Properties predicted by machine learning for possibly hypothetical materials (not calculations).

Co<sub>2</sub>Cs<sub>4</sub>N<sub>7</sub>ReV [P-1], (11-3)-oriented surface by ML-DFT (r2SCAN) => isotropic part of the surface stress tensor (positive for tension) 0.42 N/m
HgB2AsH2I2 [P-1] by ML-r2SCAN+rVV10 => universal anisotropy factor A<sub>U</sub> 3.0
AlC<sub>2</sub>Mn<sub>2</sub>Ti [P6<sub>3</sub>/mmc] by ML-DFT (r2SCAN) => L* 76.4
Al<sub>7</sub>N<sub>8</sub>Sc [Cm], antisite nitrogen on the scandium sublattice (N<sub>Sc</sub>), growth conditions giving the lowest defect formation energy by ML-r2SCAN with HSE06 band edges (remark: further charges may be stable) => defect formation energy at the valence band maximum (q = +2) 4.06 eV
PdSn<sub>2</sub>Y<sub>4</sub> [C2/m] by ML-DFT (r2SCAN) => hyperbolic spectral bandwidth Δ(ħω) 0.000 eV
Sc3MnRh8 [R3m] by ML-DFT (r2SCAN) => saturation magnetization 0.271 T
As<sub>4</sub>ClNaO<sub>6</sub> [P6/mmm] by ML-r2SCAN+rVV10 shifted to the HSE06 gap => photon energy at which the direct absorption coefficient reaches 10 μm⁻¹ 5.13 eV
Pt<sub>4</sub>Sn<sub>6</sub>Th [I-42m] by ML-DFT (r2SCAN) => interband imaginary permittivity ε″ at 1 eV 29.1
CuMn5Te8 [F-43m] by ML-DFT (r2SCAN) => lowest plasmon excitation energy 17.3 eV
Ge<sub>2</sub>OSe [Pba2] by ML-GW (G₀W₀@r2SCAN) => predicted minimum direct band gap with spin-orbit coupling 2.34 eV
Ti2Ta4Cr3 [P-3m1] by ML-DFT (r2SCAN) => C44 60.5 GPa
Cl<sub>2</sub>GeI<sub>13</sub>In<sub>3</sub>Rh<sub>2</sub> [P2<sub>1</sub>] by ML-r2SCAN+rVV10 => electron DOS effective mass 2.36 mₑ
BrFe<sub>2</sub>NbO<sub>4</sub> [C2/c] by ML-r2SCAN+U => splitting between the top valence band and the next same-spin band 0.008 eV
CsLiZnP2O7 [Pmc21] by ML-r2SCAN + SOC => energy separation of the spin-split conduction bands 0.0 meV
As<sub>2</sub>SSe<sub>2</sub> [R3m] by ML-r2SCAN+rVV10 shifted to the HSE06 gap => ideal solar cell efficiency for a 0.5 μm thick absorber with direct absorption only 29.0 %
MoPd<sub>3</sub>RhSr<sub>4</sub> [P4/mmm] by ML-r2SCAN+rVV10 => inverse volume compressibility 51 GPa